According to ML-r²SCAN, Mo19Si5B16 in P-4m2 has an intensity reflection coefficient at 633 nm of 60.0 %.

At the ML-r²SCAN level, VAl in Cmcm shows an intensity reflection coefficient at 633 nm of 53.0 %.